A fitted model's guesses for materials that may not exist:

With ML-r2SCAN with HSE06 band edges, we obtain for Nb<sub>4</sub>N<sub>5</sub> in contact with Si(001) (remark: this method failed a lab check) a Schottky barrier Φ<sub>n</sub> of 0.59 eV. Calculations on TaPt<sub>3</sub> in contact with c-BN(110) with ML-r2SCAN with HSE06 band edges (remark: this method failed a lab check) yield a Schottky barrier Φ<sub>n</sub> of 3.07 eV. Calculations on PdTe<sub>2</sub> in contact with 3C-SiC(110) with ML-r2SCAN with HSE06 band edges (remark: this method failed a lab check) yield a Schottky barrier Φ<sub>n</sub> of 0.41 eV. Calculations on MoN in contact with BAs(110) with ML-r2SCAN with HSE06 band edges (remark: this method failed a lab check) yield a Schottky barrier Φ<sub>n</sub> of 1.52 eV. With ML-r2SCAN with HSE06 band edges, we obtain for TiIr in contact with InP(110) (remark: this method failed a lab check) a Schottky barrier Φ<sub>n</sub> of 0.23 eV. Calculations on LaPd3 on Ga2AsSb(001) with ML-r2SCAN with HSE06 band edges (remark: this method failed a lab check) yield a Schottky barrier Φ<sub>n</sub> of 0.02 eV. With ML-r2SCAN with HSE06 band edges, we obtain for NiB in contact with GaP(001) (remark: this method failed a lab check) a Schottky barrier Φ<sub>n</sub> of 1.22 eV. Calculations on TiAl<sub>2</sub> in contact with c-BN(110) with ML-r2SCAN with HSE06 band edges (remark: this method failed a lab check) yield a Schottky barrier Φ<sub>n</sub> of 3.02 eV. With ML-r2SCAN with HSE06 band edges, we obtain for LaS on CdSe(000-1) (remark: this method failed a lab check) a Schottky barrier Φ<sub>n</sub> of -0.05 eV. With ML-r2SCAN with HSE06 band edges, we obtain for Ta2B on diamond(110) (remark: this method failed a lab check) a Schottky barrier Φ<sub>n</sub> of 4.30 eV. With ML-r2SCAN with HSE06 band edges, we obtain for W2B on Ge(110) (remark: this method failed a lab check) a Schottky barrier Φ<sub>n</sub> of 0.46 eV. With ML-r2SCAN with HSE06 band edges, we obtain for Pt<sub>2</sub>Sn<sub>3</sub> in contact with Ge(001) (remark: this method failed a lab check) a Schottky barrier Φ<sub>n</sub> of 0.69 eV. Calculations on Lu<sub>5</sub>Si<sub>3</sub> in contact with Si(111), with segregated Sr with ML-r2SCAN with HSE06 band edges (remark: this method failed a lab check) yield a Schottky barrier Φ<sub>n</sub> of 0.30 eV. With ML-r2SCAN with HSE06 band edges, we obtain for Pd2Ge on diamond(001) (remark: this method failed a lab check) a Schottky barrier Φ<sub>n</sub> of 4.47 eV. With ML-r2SCAN with HSE06 band edges, we obtain for PtSb in contact with H-terminated diamond(001) (remark: this method failed a lab check) a Schottky barrier Φ<sub>n</sub> of 4.91 eV. Calculations on In on c-BN(001) with ML-r2SCAN with HSE06 band edges (remark: this method failed a lab check) yield a Schottky barrier Φ<sub>n</sub> of 3.19 eV. Calculations on AuIn<sub>2</sub> in contact with Ga<sub>2</sub>AsP(110) with ML-r2SCAN with HSE06 band edges (remark: this method failed a lab check) yield a Schottky barrier Φ<sub>n</sub> of 1.27 eV. With ML-r2SCAN with HSE06 band edges, we obtain for W<sub>2</sub>B in contact with CdSe(10-10) (remark: this method failed a lab check) a Schottky barrier Φ<sub>n</sub> of -0.26 eV. Calculations on Ni2In3 on ZnO(000-1) with ML-r2SCAN with HSE06 band edges (remark: this method failed a lab check) yield a Schottky barrier Φ<sub>n</sub> of 0.34 eV. Calculations on WIr in contact with diamond(110) with ML-r2SCAN with HSE06 band edges (remark: this method failed a lab check) yield a Schottky barrier Φ<sub>n</sub> of 4.40 eV. With ML-r2SCAN with HSE06 band edges, we obtain for ScCu on Ge(111) (remark: this method failed a lab check) a Schottky barrier Φ<sub>n</sub> of 0.29 eV. Calculations on TaPt<sub>2</sub> in contact with AlGaN<sub>2</sub>(0001) with ML-r2SCAN with HSE06 band edges (remark: this method failed a lab check) yield a Schottky barrier Φ<sub>n</sub> of 1.54 eV. Calculations on YIr in contact with AlP(001) with ML-r2SCAN with HSE06 band edges (remark: this method failed a lab check) yield a Schottky barrier Φ<sub>n</sub> of 0.35 eV. With ML-r2SCAN with HSE06 band edges, we obtain for Zr3Cu4Si2 on Si(001) (remark: this method failed a lab check) a Schottky barrier Φ<sub>n</sub> of 0.24 eV. With ML-r2SCAN with HSE06 band edges, we obtain for RhPb2 on AlN(0001) (remark: this method failed a lab check) a Schottky barrier Φ<sub>n</sub> of 2.25 eV. Calculations on AuCu in contact with InAlP<sub>2</sub>(110) with ML-r2SCAN with HSE06 band edges (remark: this method failed a lab check) yield a Schottky barrier Φ<sub>n</sub> of 1.26 eV. Calculations on ScCu2Ga on SiGe(110) with ML-r2SCAN with HSE06 band edges (remark: this method failed a lab check) yield a Schottky barrier Φ<sub>n</sub> of 0.50 eV. With ML-r2SCAN with HSE06 band edges, we obtain for Au3In on GaN(0001) (remark: this method failed a lab check) a Schottky barrier Φ<sub>n</sub> of 0.91 eV. Calculations on Er on 4H-SiC(000-1) with ML-r2SCAN with HSE06 band edges (remark: this method failed a lab check; 4f levels left out) yield a Schottky barrier Φ<sub>n</sub> of 2.17 eV. With ML-r2SCAN with HSE06 band edges, we obtain for Zr<sub>3</sub>Au in contact with CdS(0001) (remark: this method failed a lab check) a Schottky barrier Φ<sub>n</sub> of -0.31 eV. Calculations on ScB12 on 4H-SiC(000-1) with ML-r2SCAN with HSE06 band edges (remark: this method failed a lab check) yield a Schottky barrier Φ<sub>n</sub> of 1.90 eV. Calculations on TaIr<sub>3</sub> in contact with 4H-SiC(000-1) with ML-r2SCAN with HSE06 band edges (remark: this method failed a lab check) yield a Schottky barrier Φ<sub>n</sub> of 1.08 eV.